# Estimates from a network trained on simulations (not calculations)

When MnNiPdAl [F-43m, no. 216] is calculated with ML-r²SCAN, the predicted band-gap energy is 0.00 eV.
We ran an ML model of the study of a defect (r2SCAN, against HSE06's band edges, with one trapped carrier's self-interaction removed) on interstitial Na in GeTiO4 [P-1] (remark: further charges may be stable) and found that its defect formation energy at mid-gap under the most favorable growth conditions is 1.72 eV.
When crystalline Ta3ZnN4 deposited on amorphous Al2O3 is calculated with ML-r²SCAN (remark: a learned potential made the glass), the work of separation W_sep without relaxation is 1.16 J m⁻².
When Sr3CaI8 [R-3m, no. 166] is calculated with ML-r2SCAN+rVV10, the average electron effective mass is 0.66 mₑ.
We ran ML-r2SCAN+rVV10 on the (100) surface of GdMoB4 [Pbam] and found that its workfunction is 4.09 eV.
We ran ML-r2SCAN+rVV10 on a Rh(001) coating on ZrSi2(001) (remark: this method failed a lab check) and found that its work of interfacial separation per unit area is 5.22 J m⁻².
When MgIn/Ge(100) is calculated with ML-r2SCAN with HSE06 band edges (remark: this method failed a lab check), the n-SBH is 0.47 eV.
We ran ML-HSE06 with spin–orbit coupling on the In0.25Ga0.75As0.8125P0.1875–Cd0.875Mg0.125S0.8125Se0.1875 heterointerface on InP(001) (remark: this method failed a lab check) and found that its valence band step from Cd0.875Mg0.125S0.8125Se0.1875 to In0.25Ga0.75As0.8125P0.1875 is 1.35 eV.
When the (11-24) surface of MoBeTh [P63/mmc] is calculated with ML-r²SCAN, the workfunction is 3.33 eV.
When ScCo12B6 [R-3m] is calculated with ML-r²SCAN, the predicted band-gap energy is 0.00 eV.
We ran ML-r2SCAN with HSE06 band edges on Fe3Si/CdTe(001) (remark: this method failed a lab check) and found that its n-SBH is 0.46 eV.
When Bi2GeTe4(0001) (R-3m) covered by GaAsO4(0001) (P3_121) is calculated with ML-r2SCAN+rVV10 with HSE06 band edges, the valence band step from Bi2GeTe4 to GaAsO4 is -3.22 eV.
When HgBe3Te4 [P-43m, no. 215] is calculated with ML-GW (G₀W₀@r2SCAN), the predicted band-gap energy is 2.43 eV.
When V_H (q = 0) in C6H6BrNO2 [P2_1/c, no. 14] (H-rich) is calculated with ML-r²SCAN, the formation enthalpy is 1.94 eV.
When LaY4Sb5 [Immm, no. 71] is calculated with ML-r2SCAN+rVV10, the predicted band-gap energy is 0.00 eV.
When BaPtGaIn2 [I4mm] is calculated with ML-r²SCAN, the predicted band-gap energy is 0.00 eV.
When a-Te0.8Si0.12Ge0.08 is calculated with an ML model of a learned potential, the mass density is 5.09 g/cc.
We ran ML-r²SCAN on a Dy2Ru3Zr(0001) slab [R-3m, no. 166] and found that its surface energy σ is 1.72 J m⁻².
We ran ML-r2SCAN+rVV10 on Ca2CuZn [P-3m1, no. 164] and found that its bulk modulus is 33.7 GPa.
When La_Ba in BaO [Fm-3m, no. 225] (in the growth that favours it most) is calculated with ML-r2SCAN with HSE06 band edges (remark: further charges may be stable), the midgap formation energy is -1.89 eV.
We ran ML-r²SCAN on K2Mg3SiP4 [Ibam, no. 72] and found that its bulk modulus is 33.4 GPa.
We ran ML-r²SCAN on Ba9Ca3Ge4O20 [I-4c2, no. 120] and found that its direction-averaged phonon thermal conductivity of the isotopically pure crystal at room temperature from the Boltzmann transport equation with r2SCAN is 0.99 W/mK.
When a Rh6PtAl(310) slab [C2/m, no. 12] is calculated with ML-r²SCAN, the surface energy σ is 2.18 J m⁻².
We ran ML-r²SCAN on LuIr on amorphous HfO2 (remark: a learned potential made the glass) and found that its work of separation W_sep without relaxation is 3.52 J m⁻².
We ran ML-r²SCAN on Cs2RbPa3As6 [P-3m1, no. 164] and found that its effective mass of holes is 1.49 mₑ.
When V_Na (q = 0) in KNa4SbO5 [C2/m, no. 12] (Na-rich) is calculated with ML-r²SCAN, the formation enthalpy is 3.51 eV.
We ran ML-r2SCAN+rVV10 with HSE06 band edges on Li_Zn in MgZnSe2 [P-4m2, no. 115] (in the growth that favours it most) (remark: further charges may be stable) and found that its midgap formation energy is 0.12 eV.
We ran ML-r²SCAN on Ba3CdNb2O9 [P-3c1, no. 165] and found that its effective mass of holes is 2.05 mₑ.
We ran ML-r2SCAN+rVV10 on an In4Se2S(130) slab [Pnnm, no. 58] and found that its valence band maximum below the vacuum level is 4.97 eV.
We ran ML-r2SCAN+rVV10 with HSE06 band edges on an Al(001) coating on La2SiO5(−101) and found that its n-SBH is 2.15 eV.
We ran ML-r²SCAN on cubic Tm2O3 (at 300 K) and found that its isotopically pure κph is 14.5 W/mK.
We ran ML-r2SCAN+rVV10 on amorphous zinc gallium indium oxide (Ga/(Zn+Ga+In) = 0.4, In/(Zn+Ga+In) = 0.15) (remark: a learned potential made the glass) and found that its formation energy is -1.78 eV/atom.